ML-r2SCAN+rVV10 gives PtCs2F4Cl2 (C2/m) an average electron effective mass of 2.41 mₑ.
ML-r2SCAN predicts that DyCuCa2O5 (Ima2) has a bulk modulus of 130 GPa.
ML-r2SCAN+rVV10 with HSE06 band edges gives hexagonal Re(0001) on top of cubic CaO(100) (remark: this method failed a lab check) a Schottky barrier to the conduction band of 2.02 eV.
ML-r2SCAN+rVV10 gives amorphous Al0.92Hf0.08O1.54 (remark: a learned potential made the glass) a mass per unit volume of 3.87 g/cm3.
ML-r2SCAN gives CrRhPt2 (P4/mmm) a predicted bandgap of 0.00 eV.
ML-r2SCANh gives BIn2As3 (P1) (remark: without LO-TO splitting) a top zone-centre optical mode of 752 cm⁻¹.
ML-r2SCAN with hybrid band edges predicts that amorphous Y0.9Ta0.1O1.6 on a ML WS2 substrate (remark: a learned potential made the glass; this method failed a lab check) has a barrier height for electrons going from WS2 to Y0.9Ta0.1O1.6 of 3.06 eV.
ML-r2SCAN with HSE06's shift predicts that amorphous Mg46Al35B19 oxynitride with 39% N (remark: a learned potential made the glass; this method failed a lab check) has a predicted band gap energy by the Tauc method of 4.09 eV.
ML-r2SCAN+U+rVV10 predicts that SnFe2V3AlO11 (I-4) has a bulk modulus of 187 GPa.
ML-r2SCAN+rVV10 gives Ga2SrSe4 (I422) a predicted bandgap of 2.27 eV.
ML-r2SCAN gives the (112) surface of MoB (Pnma) an electron work function of 4.71 eV.
ML-HSE06 predicts that VNaO2F2 (P2_1) has a predicted bandgap of 3.80 eV.
ML-r2SCAN gives RhV3 (Pm-3n) an intrinsic resistivity at 300 K of 22.0 μΩ cm.
ML-r2SCAN with HSE06 band edges predicts that a Ni3Sn4 contact on BAs(110) (remark: this method failed a lab check) has a Schottky barrier to the conduction band of 1.51 eV.
ML-r2SCAN+U and HSE06 gives Fe4TbNaO8 (R-3m) a high-frequency dielectric constant of 4.51.
ML-r2SCAN gives a stack with a mixed oxide of gadolinium (75%) and gallium (25%) between amorphous SiO2 and amorphous HfO2 (remark: a learned potential made the glass; this method failed a lab check; the HfO2 is largely crystalline) a shift in threshold voltage of -0.345 V.